Values estimated by a neural network for real and hypothetical materials.

compound  functional  grain boundary segregation free energy [eV]
Cu with Li in solid solution (450 K)  ML-r2SCAN  -0.3
Sn in Al at 550 K  ML-r2SCAN  -0.7